Output of a DFT surrogate for real and hypothetical materials (not simulated directly):

cubic SrTl(110)/orthorhombic BaBr₂(100) interface by ML-r2SCAN+rVV10 with HSE06 band edges (remark: this method failed a lab check) → electron barrier 1.06 eV
Ni₃In₅Sm₂O₁₅ [No. 146], (011̄5)-oriented surface by ML-r2SCAN+U+rVV10 → surface energy 1.48 J/m²
Ga₄SbAsP₂ [No. 7] by ML-r2SCAN+rVV10 → estimated band gap 1.16 eV
Zn0.8125Cd0.1875Se/In0.625Ga0.375P on GaAs(001) by ML-HSE06 + spin-orbit coupling (remark: this method failed a lab check) → hole barrier from the first layer into the second -0.36 eV
ZrPtBa₃S₆ [No. 9], (010)-oriented surface, from the bulk band edges by ML-HSE06 → ionization potential 4.16 eV
La₃In₂Po₂Sb₃Au₃ [No. 187] by ML-r2SCAN → formation energy -0.84 eV per atom
BaGeSi₃O₉ [No. 8] by ML-optB86b-vdW → formation energy -2.78 eV per atom
amorphous TeO₂-ZnO-Ta₂O₅ (molar ratio 51:44.8:4.2) by ML-r2SCAN+rVV10 (remark: a learned potential made the glass) → density 5.80 g/cm³